Output of a DFT surrogate for possibly hypothetical materials:

ML-DFT-r2SCAN run on Cu2AuGa2 [C2/m] finished: estimated band gap = 0.00 eV
ML-DFT-r2SCAN run on Nd [P63/mmc], dilute Sr solute finished: heat of solution from its element = 0.52 eV
ML-HSE06 + spin-orbit coupling run on In0.5Al0.3125Ga0.1875As/Zn0.0625Mg0.9375S0.6875Te0.3125 interface, (001) orientation, at the in-plane lattice constant of InP (remark: this method failed a lab check) finished: hole barrier from the first layer into the second = 0.90 eV
ML-r²SCAN+rVV10 run on Bi(0001) contact to 1L arsenene finished: unrelaxed work of separation = 0.30 J/m²
an ML model of the study of adsorption in HSE06+D4 (starting from r²SCAN's structures) run on Li3LaPd2 (010) [C2/m] finished: adsorption energy of H by HSE06+D4 = -0.70 eV
ML-r²SCAN with HSE06's shift run on amorphous 73HfO2·27MgO (remark: a learned potential made the glass; this method failed a lab check) finished: estimated Tauc gap = 5.57 eV
ML-r²SCAN+rVV10 with HSE06 band edges run on Sc3AlSe6 [Cmc21], Mg_Al defect (remark: further charges may be stable) finished: transition level above valence band (+1/0) = 0.04 eV
ML-DFT-r2SCAN run on Ni3Nb on amorphous HfO2 (remark: a learned potential made the glass; this method failed a lab check) finished: effective work function = 4.12 eV
ML-r²SCAN+rVV10 with HSE06 band edges run on Th(100) (Fm-3m)/SrO(100) (Fm-3m) contact (remark: this method failed a lab check) finished: electron barrier = 0.34 eV
ML-DFT-r2SCAN run on PbBeO3 [R-3], (10-14) surface finished: surface energy = 0.87 J/m2
ML-r²SCAN+rVV10 run on La4PtCu2Si3HCl [R3m] finished: formation energy = -1.06 eV/atom
ML-DFT-r2SCAN run on amorphous SiO2/HfO2 with an oxide layer of Mo (remark: a learned potential made the glass; this method failed a lab check; the HfO2 is largely crystalline) finished: threshold shift = -0.245 V
ML-DFT-r2SCAN run on Zr6ScSiRu8 [P-3m1], neutral Va_Ru defect, Ru-rich finished: formation energy = 1.84 eV
ML-r²SCAN+U+rVV10 run on Rb8Ca3Mg2Cl18 (10-1) [C2], from the bulk band edges finished: ionization energy = 6.75 eV
ML-r²SCAN+rVV10 run on amorphous Ge38Sb9Te41Se12 (remark: a learned potential made the glass) finished: formation energy = 0.02 eV/atom
ML-r²SCAN+rVV10 run on Sb3AsS6 (120) [Pmn21], from the bulk band edges finished: ionization energy = 5.91 eV
ML-DFT-PBEsol run on LaCaC [R3m] finished: phonon-limited resistivity at 300 K = 43.5 μΩ cm
ML-r²SCAN, quasi-harmonic to first order run on NaSnN2 [Pnma] finished: mean linear thermal expansion at 300 K by r2SCAN = 17.3 10⁻⁶/K
ML-r²SCAN+rVV10 run on amorphous Zn4Sb24Se72 (remark: a learned potential made the glass) finished: Young's modulus = 18.9 GPa
ML-DFT-HSE06 run on GaGeO3 [P-31m], neutral O vacancy, O-rich finished: formation energy = 4.09 eV
ML-DFT-r2SCAN run on amorphous Ca70Zr18Pb12 (remark: a learned potential made the glass) finished: formation energy = 0.03 eV/atom
an ML model of the study of adsorption in HSE06+D4 (starting from r²SCAN's structures) run on Zn3CoSe4 (112) [Pmc21] finished: adsorption energy of CO by HSE06+D4 = -0.73 eV
ML-DFT-r2SCAN run on CaGa2 (20-21) [P63/mmc] finished: work function = 3.35 eV
ML-DFT-r2SCAN run on BaTaAg3Te3Se2 [I-4] (remark: without LO-TO splitting) finished: highest zone-center phonon frequency = 233 cm-1